Estimates for ideal, clean interfaces

{"formula": "P6322 Ni3N(0001) on Pa-3 PdSb2(111)", "xc": "surrogate r2SCAN+rVV10", "W_sep [J m⁻²]": 2.82}
{"formula": "Pm-3m LaAlO3(110) on F-43m AgI(110)", "xc": "surrogate r2SCAN+rVV10", "W_sep [J m⁻²]": 0.47}
{"formula": "film of cubic CoSb₃(110) on tetragonal ZnSnSb₂(110)", "xc": "surrogate r2SCAN+rVV10", "W_sep [J m⁻²]": 1.42}
{"formula": "P3121 Te(10-10) on R-3m Sr2NI(10-14)", "xc": "surrogate r2SCAN+rVV10", "W_sep [J m⁻²]": 0.59}
{"formula": "R3m InSe(0001) on R-3c InF3(10-11)", "xc": "surrogate r2SCAN+rVV10", "W_sep [J m⁻²]": 0.27}
{"formula": "film of cubic ThRh₃(110) on SiO₂(100) (I4̄2d)", "xc": "surrogate r2SCAN+rVV10", "remark": "this method failed a lab check: work of separation", "W_sep [J m⁻²]": 2.7}
{"formula": "film of cubic Ti₃AlN(100) on orthorhombic SiSe₂(010)", "xc": "surrogate r2SCAN+rVV10", "remark": "this method failed a lab check: work of separation", "W_sep [J m⁻²]": 2.01}
{"formula": "film of hexagonal NbSe₂(0001) on tetragonal V₈N(100)", "xc": "surrogate r2SCAN+rVV10", "W_sep [J m⁻²]": 2.98}
{"formula": "film of cubic ZrRh₃(100) on tetragonal Cu₂CdGeTe₄(001)", "xc": "surrogate r2SCAN+rVV10", "remark": "this method failed a lab check: work of separation", "W_sep [J m⁻²]": 2.64}
{"formula": "film of cubic AlAs(100) on tetragonal Mg₂NF(001)", "xc": "surrogate r2SCAN+rVV10", "W_sep [J m⁻²]": 1.41}
{"formula": "film of cubic YB₁₂(100) on tetragonal RuO₂(100)", "xc": "surrogate r2SCAN+rVV10", "W_sep [J m⁻²]": 3.66}
{"formula": "Pm-3m SrHg(100) on Pnma Ir2Si(001)", "xc": "surrogate r2SCAN+rVV10", "W_sep [J m⁻²]": 2.82}
{"formula": "film of tetragonal Pt₂Si(101) on cubic MgCu₂(100)", "xc": "surrogate r2SCAN+rVV10", "W_sep [J m⁻²]": 2.83}
{"formula": "film of cubic Na₃OCl(100) on hexagonal SrCuAs(0001)", "xc": "surrogate r2SCAN+rVV10", "W_sep [J m⁻²]": 1.09}
{"formula": "Pm-3m ScPt(110) on Pmmn TaNi3(100)", "xc": "surrogate r2SCAN+rVV10", "W_sep [J m⁻²]": 3.68}
{"formula": "P63/mmc Tb(0001) on Fddd TiSi2(010)", "xc": "surrogate r2SCAN+rVV10", "W_sep [J m⁻²]": 3.19}